an ML model of the study of adsorption in HSE06 (starting from r2SCAN's structures) predicts that the (0001) surface of BiMgP2S6 [R-3] has an adsorption energy of H by HSE06 of 1.28 eV.

ML-r²SCAN predicts that the (010) surface of NiMg [Cmcm] has an adsorption energy of O by r2SCAN of -1.15 eV.

ML-r²SCAN predicts that the (001) surface of AlMnSi2 [C2/m, #12] has an adsorption energy of H by r2SCAN of -0.48 eV.

ML-r²SCAN gives the (100) surface of ScHf4N6 [Cmcm] an adsorption energy of N by r2SCAN of -0.30 eV.

ML-RPBE gives the (10-14) surface of Cr2CN [R-3m, #166] an adsorption energy of OH by RPBE of -0.07 eV.

an ML model of the study of adsorption in HSE06+D4 (starting from r2SCAN's structures) predicts that the (001) surface of PbNiCu4 [P4/nbm, #125] has an adsorption energy of Cl by HSE06+D4 of -0.49 eV.

an ML model of the study of adsorption in HSE06+D4 (starting from r2SCAN's structures) gives the (0001) surface of Ga2Ti2P [R-3m, #166] an adsorption energy of CO by HSE06+D4 of -0.59 eV.

ML-r²SCAN predicts that the (001) surface of LaOs [P4/nmm, #129] has an adsorption energy of NH3 by r2SCAN of -0.57 eV.

ML-RPBE predicts that the (001) surface of TiCr2K2S6 [C2/m, #12] has an adsorption energy of OH by RPBE of 0.31 eV.

ML-RPBE predicts that the (010) surface of Mg2PN3 [Cc, #9] has an adsorption energy of H by RPBE of -0.10 eV.

ML-RPBE predicts that the (110) surface of HfAgIn2 [P4/mmm] has an adsorption energy of CO by RPBE of -1.45 eV.

ML-r²SCAN gives the (010) surface of Ni2La2Ca [Cmmm, #65] an adsorption energy of N by r2SCAN of -1.68 eV.